formula	space group	case	method	result
Eu2Ni2Ir	Immm	-	ML-r²SCAN	plasma frequency ωp 2.91 eV
MnSi7Te2Se14	P2, no. 3	(101) face, from the bulk band edges	ML-HSE06	ionization potential (IP) 6.13 eV